Estimates, from a fitted model

For each compound: ML-estimated bulk modulus [GPa]; ML-estimated hardness [GPa]; ML-estimated formation enthalpy per atom [eV/atom]; ML-estimated thermal conductivity [W/(m K)]; ML-estimated Young's modulus [gigapascals]
Bi2SeI: 37.5 0.74 -0.30 0.62 31.5
TlYS<sub>2</sub>: 48.5 1.81 -1.7 1.46 68
F<sub>0.84</sub>I<sub>0.16</sub>: 11.4 1.29 -1.5 0.90 20.2
Sr(BrO<sub>3</sub>)<sub>2</sub> (strontium bromate): 31.9 1.94 -0.8 1.63 41.7
Cs<sub>0.12</sub>Rb<sub>1.88</sub>Se: 16.1 0.401 -1.3 1.16 17.4
CeCuGa<sub>2.25</sub>Pt<sub>0.75</sub>: 99 4.49 -0.68 16.3 113
K<sub>2</sub>RbZn<sub>3</sub>InO<sub>6</sub>: 74 3.86 -1.8 2.66 85
In<sub>3</sub>SeI: 24.1 0.88 -0.39 0.61 30.9
Mg0.997Be0.003Nb0.002Al1.998O4: 199 14.5 -3.4 15.0 291
As12Os4Te: 142 8.2 -0.32 5.4 205
La<sub>0.66</sub>Ca<sub>0.34</sub>MnO<sub>3</sub>: 153 10.1 -2.9 6.2 190
CrS<sub>0.75</sub>Te<sub>0.25</sub>: 75 3.45 -0.70 3.43 79
HoLu<sub>3</sub>H<sub>12</sub>: 85 6.4 -0.61 4.09 134
Cs<sub>0.249</sub>Rb<sub>0.581</sub>Fe<sub>1.72</sub>Se<sub>2</sub>: 21.7 1.69 -0.73 1.26 29.6
As<sub>12</sub>Se: 32.1 2.06 -0.01 2.78 54
TmN2: 178 15.8 -1.2 12.4 265
Sr<sub>2</sub>CaCu<sub>2</sub>Se<sub>2</sub>O<sub>2</sub>: 66 3.52 -2.0 1.79 97
Ba3Ir2O7: 122 6.5 -2.1 2.26 117
TmHf<sub>3</sub>O<sub>7</sub>: 182 11.6 -3.9 2.30 246
V<sub>0.07</sub>Cr<sub>0.93</sub>O<sub>2</sub> (P4<sub>2</sub>/mnm, No. 136): 227 13.9 -2.1 9.3 256
Eu2MoO6: 126 7.1 -3.0 4.20 142
BiO<sub>2</sub>Tl: 27.7 1.48 -1.0 1.86 39.4
MnPt<sub>3</sub>O<sub>6</sub>: 210 9.0 -0.9 7.5 172
RbC: 17.0 1.12 0.00 2.14 17.8